# Predictions of a model fitted to DFT for materials that may not exist

ML-DD-RSH-CAM with spin-orbit coupling predicts that CsMg2HgO4 [Pm] has a predicted band gap of 3.89 eV.

ML-r2SCAN+rVV10 gives the wurtzite-structured ZnO (10−10)/Sb (0001) interface (remark: this method failed a lab check) a work of separation of 0.58 J/m².

ML-r2SCAN+rVV10 gives C2/c Li3TaO4(010) on I4/mmm Gd2BiO2(001) (remark: this method failed a lab check) a work of separation of 1.28 J/m².

ML-HSE predicts that CuSi2O2(PO4)2 [P2/c] has a predicted band gap of 4.51 eV.